Estimated by a model fitted to DFT

Within ML-predicted HSE, a defect pair of substitutional aluminum on the hafnium site and substitutional beryllium on the hafnium site in m-hafnium dioxide (remark: shallow levels aren't counted) is found to have a charge-state transition level (-1/0) referenced to the VBM of 1.17 eV.
Within estimated HSE, Au on C's site next to interstitial N in 4H-SiC (P63mc) is found to have a pairing energy (> 0 is attractive) for neutral pair from neutral constituents of 1.56 eV.